PdSb2S4 (P21/c); ML-HSEsol (remark: without LO-TO splitting); highest optical phonon frequency at Γ: 380 cm-1
Ac7LaTe4O8 (C2/c); ML-DFT (r2SCAN) (remark: without LO-TO splitting); highest optical phonon frequency at Γ: 485 cm-1